Properties predicted by machine learning for known or invented materials:

Dilute-limit S incorporation in Pt (P6_3/mmc) was studied in ML-r²SCAN, where its solution enthalpy referenced to the pure solute element equals 1.49 eV.
Within ML-HSE, Al15Tc16O45(CoO3) (P3) is found to have a predicted bandgap energy of 1.91 eV.
The (010) surface of Pd2HfSi (Cmcm) was studied in ML-r²SCAN, where its r²SCAN ΔE_ads(C) equals 2.41 eV.
amorphous As10Si6Ga84 was studied in ML-HSE (remark: a learned potential made the glass), where its predicted E_g (without band tails) equals 1.95 eV.
Within ML-r²SCAN, GaAl4As5 (R3m) (temperature: 300) is found to have an average LTC at 300 K excluding isotope scattering, from r2SCAN Boltzmann transport calculations of 50 W/(m·K).
Within ML-r²SCAN, Na2SrCl4 (Cmcm) is found to have a G-modulus of 13.2 GPa.
Within ML-HSE, a (101)-oriented surface of KAgO (I4/mmm) (from the bulk band edges) is found to have an E_vac − E_VBM of 3.75 eV.
Within ML-r²SCAN, amorphous Zr0.7Hf0.25Si0.05OxNy (N/(N+O) = 0.12) (remark: a learned potential made the glass) is found to have an ε_s of 23.1.
Within an ML model of a dielectric-dependent hybrid + SOC, the β-Al1.5In0.5O3/β-Al0.5In0.25Ga1.25O3 heterojunction grown on β-Al0.75Ga1.25O3(001) (remark: this method failed a lab check) is found to have a conduction band offset E_c(β-Al0.5In0.25Ga1.25O3) − E_c(β-Al1.5In0.5O3) of -0.59 eV.
amorphous Zr0.6Si0.27Ba0.09Hf0.04O1.91 was studied in ML-r2SCAN+rVV10 (remark: a learned potential made the glass), where its density equals 4.78 g cm⁻³.
The (100) surface of SnFeIn (P42/mmc) was studied in ML-r²SCAN, where its E_vac − E_F equals 4.26 eV.
Oxygen replacing selenium (OSe) in ScPSe3S (P-1) was studied in ML-HSE (remark: further charges may be stable), where its transition level ε(0/−1) measured from the VBM equals 2.04 eV.
Within ML-r2SCAN, quasi-harmonic to first order, K6TcP4 (P63mc) is found to have a r²SCAN orientation-averaged coefficient of linear thermal expansion at 300 K of 23.8 ppm/K.
Within ML-r2SCAN+rVV10 with HSE06 band edges, Si on V's site in NaVSe2 (P21/m) (in the growth that favours it most) (remark: further charges may be stable) is found to have an energy of defect formation with the Fermi level at the gap centre of 1.22 eV.
P-6m2 MoC(10-10) on P-1 HfZrO4(001) [baddeleyite (001)] was studied in ML-r2SCAN+rVV10 with HSE06 band edges (remark: this method failed a lab check), where its n-type Schottky barrier height equals 1.84 eV.
Within ML-r2SCANh, Sr15MgBi16O40 (P1) is found to have a formation energy per atom of -2.07 eV atom⁻¹.